ML-r2SCAN with HSE06 band edges predicts that a Ni5Ga3 contact on 4H-SiC(0001) (remark: this method failed a lab check) has a Schottky barrier to the conduction band of 1.4 eV.
ML-r2SCAN with HSE06 band edges gives VCoSi on InGaP2(110) (remark: this method failed a lab check) a Schottky barrier to the conduction band of 0.8 eV.